These calculated values have been blurred a little, so none is exact.

For C in place of As at the interface of Al0.25Ga0.75As on GaAs(001) (0.78×10¹⁴ per cm²), the impurity segregation energy (interface minus bulk Al$_{0.25}$Ga$_{0.75}$As) at the approximate DFT (r2SCAN) level of theory is -0.04 eV.
For the In$_{0.25}$Ga$_{0.75}$N/GaN(0001) heterojunction with an interfacial O_N defect (0.95×10¹⁴ atoms/cm²), we find the approximate DFT (r2SCAN) impurity segregation energy (interface minus bulk In$_{0.25}$Ga$_{0.75}$N) to be about -0.1 eV.
Modelling Mn in place of Al, Ga or In at the interface of In0.5Al0.5As on In0.5Ga0.5As(001) (1.44×10¹⁴ per cm²) with approximate hybrid DFT (HSE06), one finds that the impurity segregation energy (interface minus bulk In$_{0.5}$Al$_{0.5}$As) is about -0.08 eV.
With approximate DFT (r2SCAN), the impurity segregation energy (interface minus bulk GaAs) for F as an interstitial at the interface of Al0.5Ga0.5As on GaAs(001) (0.78×10¹⁴ per cm²) is about -0.74 eV.
For tin incorporated on aluminum, gallium or indium sites at the interface between In$_{0.5}$Al$_{0.5}$As and the In$_{0.5}$Ga$_{0.5}$As(001) substrate (1.44×10¹⁴ atoms/cm²), the approximate hybrid DFT (HSE06) impurity segregation energy (interface minus bulk In$_{0.5}$Al$_{0.5}$As) is 0.00 eV.
The impurity segregation energy (interface minus bulk GaN) for Te in place of N at the interface of AlN on GaN(0001) (2.85×10¹⁴ per cm²), according to approximate DFT (r2SCAN), is 0.01 eV.
For C replacing As or P at the interface of In$_{0.5}$Ga$_{0.5}$P grown on GaAs(001) (1.56×10¹⁴ atoms/cm²), approximate DFT (r2SCAN) gives the impurity segregation energy (interface minus bulk GaAs) as -0.06 eV.
In the approximate DFT (r2SCAN) description of Sn in place of Ga or In at the interface of In0.5Ga0.5As on InP(001) (1.43×10¹⁴ per cm²), the impurity segregation energy (interface minus bulk InP) is about -0.16 eV.
Using approximate hybrid DFT (HSE06), we find that the impurity segregation energy (interface minus bulk Si$_{0.5}$Ge$_{0.5}$) for lead occupying Ge or Si lattice sites at the interface of Si$_{0.5}$Ge$_{0.5}$ on (110)-oriented silicon (1.19×10¹⁴ atoms/cm²) (remark: the alloy is an ordered stand-in) is about -0.04 eV.
With approximate hybrid DFT (HSE06), the energy of segregation from the germanium interior to the interface for substitutional Se on Ge or Si sites at the Ge/Si(001) interface (1.69×10¹⁴ atoms/cm²) is about 0.0 eV.
